ZnP2N4 [No. 148] (temp. 300 K) was studied in ML-r²SCAN, where its lattice contribution to thermal conductivity in the isotopically pure limit equals 31.1 W/(m·K).

Within ML-r²SCAN, Ti2InN [No. 166] is found to have a predicted band-gap energy of 0.00 eV.

Within ML-HSE06, hydrogen in an interstitial position (H_i) in Fe2W4O13 [No. 11] (remark: further charges may be stable) is found to have an acceptor ionization energy (-1/0) of 1.55 eV.

Within ML-r2SCAN+rVV10, a film of Ta2Ni(211) [I4/mcm] on CaO(100) [Fm-3m] (remark: this method failed a lab check) is found to have a work of separation of 1.51 J/m².

Within ML-HSE06 with spin–orbit coupling, Si0.46875Ge0.53125/Si0.53125Ge0.46875 on Si(001) (remark: this method failed a lab check) is found to have a valence-band offset (Si0.46875Ge0.53125 minus Si0.53125Ge0.46875) of 0.07 eV.

Within ML-r²SCAN, InRh on amorphous SiO2 (remark: a learned potential made the glass; this method failed a lab check) is found to have an eWF of 4.11 eV.

Within ML-r2SCAN+rVV10, a film of Zn3P2(001) [P4_2/nmc] on GeTe(100) [Fm-3m] (remark: this method failed a lab check) is found to have a work of separation of 0.66 J/m².

ZrO2 covered by Zr3Nb was studied in ML-r²SCAN (remark: a learned potential made the glass), where its rigid work of separation equals 4.14 J/m².